Machine-learning estimates, not calculations

crystal & method & remark & work of separation W_sep [J/m^2] \\
\hline
Ca3WO6(001) covered by GaP(110) & surrogate r²SCAN+rVV10 & - & 1.24 \\
BaTe3(100) covered by V(110) & surrogate r²SCAN+rVV10 & this method failed a lab check: work of separation & 2.83 \\
P63mc CdSe(0001)A on R-3m KSmS2(0001) & surrogate r²SCAN+rVV10 & - & 0.29 \\
Cu2GeTe3(010) covered by Ni3Sn4(001) & surrogate r²SCAN+rVV10 & - & 0.91 \\
P4/mcc NbTe4(110) on Pm-3m NiAl(110) & surrogate r²SCAN+rVV10 & - & 0.94 \\
BaNiO3(10-10) covered by AlInN2(010) [wurtzite (10-10)] & surrogate r²SCAN+rVV10 & - & 1.48 \\
Cs2ZrCl6(111) covered by Xe(111) & surrogate r²SCAN+rVV10 & - & 0.14 \\
MgPd(110) covered by CoSi(100) & surrogate r²SCAN+rVV10 & - & 2.72 \\
P4/mmm MnPt(001) on Pnma SrHfO3(010) & surrogate r²SCAN+rVV10 & this method failed a lab check: work of separation & 1.7 \\
CsBr(110) covered by FeRh(110) & surrogate r²SCAN+rVV10 & this method failed a lab check: work of separation & 0.65 \\
P4/nmm HfSiS(001) on Fm-3m Th(100) & surrogate r²SCAN+rVV10 & - & 1.95 \\
Nb(110) covered by W2B(211) & surrogate r²SCAN+rVV10 & - & 5.66 \\